ML-r2SCAN meta-GGA gives amorphous Al2O3 with a Re3Ir overlayer (remark: a learned potential made the glass; this method failed a lab check) a WF_eff of 4.50 eV.
ML-r2SCAN meta-GGA gives N3Pd on amorphous ZrO2 (remark: a learned potential made the glass; this method failed a lab check) a WF_eff of 4.28 eV.
ML-r2SCAN meta-GGA gives crystalline WZrC2 on amorphous ZrO2 with 7 O/nm² between them (remark: a learned potential made the glass; this method failed a lab check) a WF_eff of 3.91 eV.
ML-r2SCAN meta-GGA predicts that amorphous HfSiO4 with a crystalline Be3HfN4 overlayer (remark: a learned potential made the glass; this method failed a lab check) has a WF_eff of 4.25 eV.
ML-r2SCAN meta-GGA gives amorphous Al2O3 with a crystalline Ta3NbC4 overlayer (remark: a learned potential made the glass; this method failed a lab check) a WF_eff of 3.88 eV.
ML-r2SCAN meta-GGA gives crystalline WReC2 on amorphous HfSiO4 (remark: a learned potential made the glass; this method failed a lab check) a WF_eff of 4.60 eV.
ML-r2SCAN meta-GGA predicts that amorphous HfO2 with a Sc3Mg overlayer (remark: a learned potential made the glass; this method failed a lab check) has a WF_eff of 3.32 eV.
ML-r2SCAN meta-GGA gives amorphous SiO2 with a Hf3La overlayer (remark: a learned potential made the glass; this method failed a lab check) a WF_eff of 3.21 eV.
ML-r2SCAN meta-GGA predicts that amorphous Al2O3 with a largely disordered SbHf overlayer (remark: a learned potential made the glass; this method failed a lab check) has a WF_eff of 3.87 eV.
ML-r2SCAN meta-GGA predicts that amorphous Al2O3 with a crystalline Sn3TiN4 overlayer, with 4.5 interfacial O atoms per nm² (remark: a learned potential made the glass; this method failed a lab check) has a WF_eff of 4.83 eV.
ML-r2SCAN meta-GGA predicts that amorphous ZrO2 with a crystalline Tc3Ta overlayer (remark: a learned potential made the glass; this method failed a lab check) has a WF_eff of 4.04 eV.